Estimates for ideal, clean interfaces

Q: What does estimated r2SCAN+rVV10 give for a hexagonal Sc2O2S(0001)/orthorhombic ScAlN2(100) [wurtzite (11-20)] stack?
A: The work of separation is 1.88 J/m².